# Learned estimates of DFT results for possibly hypothetical materials

According to ML-HSE06 hybrid DFT, W replacing vanadium in V2O3(SeO3)2 (P21/c) (remark: further charges may be stable) has a transition level above valence band (+1/0) of 2.34 eV.